Estimates for ideal, clean interfaces

With ML-estimated r2SCAN+rVV10, we obtain for trigonal CaMg2N2 (10-11) on M'-GdTaO4 (11-1) a work per unit area to separate the interface into two free surfaces of 1.08 J/m2.
Calculations on hexagonal Hf5Si3 (10-10) on orthorhombic YSi (010) with ML-estimated r2SCAN+rVV10 yield a work per unit area to separate the interface into two free surfaces of 2.37 J/m2.
With ML-estimated r2SCAN+rVV10, we obtain for cubic Mg2Sn (111) on trigonal Tm2O2S (0001) a work per unit area to separate the interface into two free surfaces of 1.02 J/m2.
With ML-estimated r2SCAN+rVV10, we obtain for cubic GaSb (100) on cubic GeTe (110) a work per unit area to separate the interface into two free surfaces of 0.54 J/m2.
With ML-estimated r2SCAN+rVV10, we obtain for cubic CoGa (110) on cubic Ba2MgWO6 (111) (remark: this method failed a lab check: work of separation) a work per unit area to separate the interface into two free surfaces of 0.8 J/m2.
With ML-estimated r2SCAN+rVV10, we obtain for cubic Mg3NF3 (100) on tetragonal BaTiO3 (100) a work per unit area to separate the interface into two free surfaces of 2.9 J/m2.
Calculations on tetragonal FeNi (101) on wurtz-stannite Cu2CdSiS4 (010) with ML-estimated r2SCAN+rVV10 (remark: this method failed a lab check: work of separation) yield a work per unit area to separate the interface into two free surfaces of 1.29 J/m2.
With ML-estimated r2SCAN+rVV10, we obtain for cubic TiN (100) on tetragonal Ta3B2 (110) a work per unit area to separate the interface into two free surfaces of 2.98 J/m2.